Approximate values from a learned model (not first-principles results)

ML-r2SCAN+rVV10 run on Na4HfHgI10 [R-3m] finished: density-of-states mass md* for holes = 3.33 m0
ML-r²SCAN run on K2MoO6Te [P21/c] finished: density-of-states mass md* for holes = 7.5 m0
ML-r2SCAN+rVV10 run on C9H6Cd2Cl3N7 [P21] finished: density-of-states mass md* for holes = 8.1 m0
ML-r²SCAN run on calcium hafnium phosphide (Ca5Hf2P6) [Pbam] finished: density-of-states mass md* for holes = 1.18 m0
ML-r²SCAN run on barium rhenium oxide (BaReO3) [C2/m] finished: density-of-states mass md* for holes = 5.8 m0
ML-r2SCAN+U run on O6RuSi2 [C2/c] finished: density-of-states mass md* for holes = 7.1 m0
ML-r²SCAN run on cesium germanide (CsGe) [P-43n] finished: density-of-states mass md* for holes = 6.2 m0
ML-r2SCAN+rVV10 run on strontium silver scandium telluride (SrAgScTe3) [P21/m] finished: density-of-states mass md* for holes = 0.75 m0
ML-r2SCAN+rVV10 run on thallium calcium oxide (Tl2CaO2) [P-1] finished: density-of-states mass md* for holes = 1.91 m0
ML-r2SCAN+rVV10 run on Br8GePuTl2 [P2/m] finished: density-of-states mass md* for holes = 1.60 m0
ML-r2SCAN+rVV10 run on PRb2Si2 [Fmmm] finished: density-of-states mass md* for holes = 1.40 m0
ML-r²SCAN run on BaNb2O6 (barium metaniobate) [P21/c] finished: density-of-states mass md* for holes = 8.5 m0
ML-r²SCAN run on radium samarium iron sulfide (RaSm2FeS5) [I4/mcm] finished: density-of-states mass md* for holes = 4.0 m0
ML-r2SCAN+rVV10 run on Na6TeMoO5 [I41md] finished: density-of-states mass md* for holes = 10.8 m0
ML-r2SCAN+rVV10 run on cesium technetium iodide (Cs2TcI6) [Fm-3m] finished: density-of-states mass md* for holes = 2.83 m0
ML-r²SCAN run on CaO11P4 [P21/c] finished: density-of-states mass md* for holes = 13.0 m0
ML-r2SCAN+rVV10 run on Ca2Cl14Cs4RhTl3 [C2] finished: density-of-states mass md* for holes = 7.9 m0
ML-r2SCAN+rVV10 run on RaSr2Bi2 intermetallic [P-3m1] finished: density-of-states mass md* for holes = 2.45 m0
ML-r²SCAN run on sodium ruthenium hydride (Na4RuH6) [R-3c] finished: density-of-states mass md* for holes = 27.2 m0
ML-r2SCAN+rVV10 run on C16H30ZnO6 [P-1] finished: density-of-states mass md* for holes = 9.7 m0
ML-r²SCAN run on bismuth magnesium oxide (Bi2MgO4) [P42/mbc] finished: density-of-states mass md* for holes = 5.8 m0
ML-r2SCAN+rVV10 run on cesium dysprosium iodide (CsDyI4) [R3c] finished: density-of-states mass md* for holes = 2.84 m0
ML-r2SCAN+rVV10 run on AlNpS2F [P21/m] finished: density-of-states mass md* for holes = 3.9 m0
ML-r2SCAN+rVV10 run on francium bismuth telluride (FrBiTe2) [R-3m] finished: density-of-states mass md* for holes = 5.3 m0